Surrogate-model predictions

{"compound": "diamond (C)", "system": "defect pair of a substitutional calcium impurity and a substitutional sulfur impurity (Ca_{C}–S_{C})", "method": "ML-HSE", "remark": "shallow levels aren't counted", "(+2/+1) defect level above the top of the valence band [eV]": 0.56}
{"compound": "ordered Hf0.5Zr0.5O2", "space_group": "Pc, monoclinic", "system": "defect pair of zinc on the zirconium site and a missing oxygen atom (Zn_{Zr}–v_{O}), ordered mixed crystal", "method": "ML-predicted HSE", "remark": "shallow levels aren't counted", "(0/−2) defect level above the top of the valence band [eV]": 4.18}
{"compound": "monoclinic ZrO2", "system": "defect pair of scandium on the zirconium site and tungsten on the zirconium site (Sc_{Zr}–W_{Zr})", "method": "surrogate HSE", "remark": "shallow levels aren't counted", "(+2/+1) defect level above the top of the valence band [eV]": 0.25}
{"compound": "wurtzite AlN", "space_group": "P63mc", "system": "Ti on Al's site next to interstitial Fe", "method": "ML-estimated HSE", "remark": "shallow levels aren't counted", "(+3/+2) defect level above the top of the valence band [eV]": 0.5}
{"compound": "HfO2", "space_group": "Pca2_1, orthorhombic", "system": "defect pair of boron on the hafnium site and silicon on the hafnium site (B_{Hf}–Si_{Hf})", "method": "ML-HSE", "remark": "shallow levels aren't counted", "(+1/0) defect level above the top of the valence band [eV]": 1.04}
{"compound": "alpha-Al2O3", "space_group": "R-3c", "system": "Ba on Al's site next to interstitial O", "method": "estimated HSE", "remark": "shallow levels aren't counted", "(+3/+2) defect level above the top of the valence band [eV]": 0.02}
{"compound": "β-Si3N4", "system": "defect pair of tin on the silicon site and zirconium on the silicon site (Sn_{Si}–Zr_{Si})", "method": "ML-predicted HSE", "remark": "shallow levels aren't counted", "(0/−2) defect level above the top of the valence band [eV]": 3.99}
{"compound": "h-BN", "space_group": "P6_3/mmc, hexagonal", "system": "defect pair of chlorine on the nitrogen site and molybdenum on the boron site (Cl_{N}–Mo_{B})", "method": "surrogate HSE", "remark": "shallow levels aren't counted", "(+4/+3) defect level above the top of the valence band [eV]": 0.2}
{"compound": "bixbyite In2O3", "system": "defect pair of boron on the indium site and lithium on the indium site (B_{In}–Li_{In})", "method": "estimated HSE", "remark": "shallow levels aren't counted", "(0/−1) defect level above the top of the valence band [eV]": 1.15}
{"compound": "c-Si", "system": "defect pair of a substitutional tellurium impurity and an interstitial cobalt atom (Te_{Si}–Co_{i})", "method": "surrogate HSE", "remark": "shallow levels aren't counted", "(+2/+1) defect level above the top of the valence band [eV]": 0.33}
{"compound": "hafnon (HfSiO4)", "system": "defect pair of sodium on the hafnium site and a silicon-on-hafnium antisite defect (Na_{Hf}–Si_{Hf})", "method": "surrogate HSE", "remark": "shallow levels aren't counted", "(−4/−5) defect level above the top of the valence band [eV]": 6.5}
{"compound": "wurtzite GaN", "space_group": "P6_3mc, hexagonal", "system": "defect pair of a missing nitrogen atom and an interstitial vanadium atom", "method": "estimated HSE", "remark": "shallow levels aren't counted", "(+3/+2) defect level above the top of the valence band [eV]": 0.99}
{"compound": "zinc-blende GaAs", "space_group": "F-43m, cubic", "system": "defect pair of calcium on the gallium site and fluorine on the arsenic site (Ca_{Ga}–F_{As})", "method": "ML-estimated HSE", "remark": "shallow levels aren't counted", "(+1/−1) defect level above the top of the valence band [eV]": 0.96}
{"compound": "α-quartz SiO2", "space_group": "P3221", "system": "B on Si's site next to interstitial Cr", "method": "ML-predicted HSE", "remark": "shallow levels aren't counted", "(+1/0) defect level above the top of the valence band [eV]": 4.25}
{"compound": "cubic Sc2O3", "space_group": "Ia-3", "system": "Zr on Sc's site next to interstitial Cr", "method": "surrogate HSE", "remark": "shallow levels aren't counted", "(+1/0) defect level above the top of the valence band [eV]": 4.86}
{"compound": "tetragonal SrTiO3", "space_group": "I4/mcm", "system": "In on Sr's site next to Se on O's site", "method": "surrogate HSE", "remark": "shallow levels aren't counted", "(+5/+3) defect level above the top of the valence band [eV]": 0.87}
{"compound": "zinc-blende ZnTe", "system": "defect pair of lithium on the zinc site and an interstitial hydrogen atom (Li_{Zn}–H_{i})", "method": "ML-HSE", "remark": "shallow levels aren't counted", "(0/−2) defect level above the top of the valence band [eV]": 1.64}
{"compound": "GaSb-I", "system": "defect pair of a missing antimony atom and an interstitial cobalt atom (v_{Sb}–Co_{i})", "method": "ML-estimated HSE", "remark": "shallow levels aren't counted", "(0/−1) defect level above the top of the valence band [eV]": 0.67}
{"compound": "InGaZnO4", "space_group": "P2/m, monoclinic", "system": "gallium–indium divacancy (v_{Ga}–v_{In}), ordered mixed crystal", "method": "ML-estimated HSE", "remark": "shallow levels aren't counted", "(0/−2) defect level above the top of the valence band [eV]": 1.48}
{"compound": "MgO", "space_group": "Fm-3m, cubic", "system": "defect pair of calcium on the magnesium site and zirconium on the magnesium site (Ca_{Mg}–Zr_{Mg})", "method": "ML-HSE", "remark": "shallow levels aren't counted", "(+2/+1) defect level above the top of the valence band [eV]": 4.68}
{"compound": "β-Ga2O3", "system": "defect pair of calcium on the gallium site and tin on the gallium site (Ca_{Ga}–Sn_{Ga})", "method": "ML-estimated HSE", "remark": "shallow levels aren't counted", "(+1/0) defect level above the top of the valence band [eV]": 0.48}
{"compound": "4H-SiC", "system": "defect pair of zinc on the carbon site and an interstitial nitrogen atom (Zn_{C}–N_{i})", "method": "surrogate HSE", "remark": "shallow levels aren't counted", "(+1/0) defect level above the top of the valence band [eV]": 1.02}
{"compound": "rutile GeO2", "space_group": "P42/mnm", "system": "Te on O's site next to a vacancy of Ge", "method": "estimated HSE", "remark": "shallow levels aren't counted", "(+4/+3) defect level above the top of the valence band [eV]": 0.55}
{"compound": "bixbyite Y2O3", "system": "defect pair of indium on the yttrium site and strontium on the yttrium site (In_{Y}–Sr_{Y})", "method": "ML-HSE", "remark": "shallow levels aren't counted", "(0/−1) defect level above the top of the valence band [eV]": 0.79}
{"compound": "α-CaF2", "system": "defect pair of rhenium on the calcium site and yttrium on the calcium site (Re_{Ca}–Y_{Ca})", "method": "ML-HSE", "remark": "shallow levels aren't counted", "(−2/−3) defect level above the top of the valence band [eV]": 9.32}
{"compound": "Ge-I", "system": "defect pair of a substitutional aluminum impurity and a substitutional platinum impurity (Al_{Ge}–Pt_{Ge})", "method": "surrogate HSE", "remark": "shallow levels aren't counted", "(0/−1) defect level above the top of the valence band [eV]": 0.26}
{"compound": "zinc-blende CdTe", "space_group": "F-43m", "system": "interstitial Mn next to interstitial Na", "method": "ML-predicted HSE", "remark": "shallow levels aren't counted", "(+2/+1) defect level above the top of the valence band [eV]": 1.02}
{"compound": "anatase (TiO2)", "system": "defect pair of fluorine on the oxygen site and an interstitial carbon atom (F_{O}–C_{i})", "method": "ML-estimated HSE", "remark": "shallow levels aren't counted", "(0/−1) defect level above the top of the valence band [eV]": 3.65}
{"compound": "zinc-blende Si0.5Ge0.5", "system": "defect pair of aluminum on the silicon site and fluorine on the germanium site (Al_{Si}–F_{Ge}), ordered mixed crystal", "method": "estimated HSE", "remark": "shallow levels aren't counted", "(+1/0) defect level above the top of the valence band [eV]": 0.5}
{"compound": "wurtzite ZnO", "system": "defect pair of sulfur on the oxygen site and an interstitial vanadium atom", "method": "ML-predicted HSE", "remark": "shallow levels aren't counted", "(+3/+2) defect level above the top of the valence band [eV]": 1.23}